Estimates for ideal, clean interfaces

{"compound": "B(01-12) [R-3m] on top of RbAlF₄(001) [P4/mbm]", "method": "ML-estimated r²SCAN+rVV10", "work of separation W_sep [J/m²]": 0.3}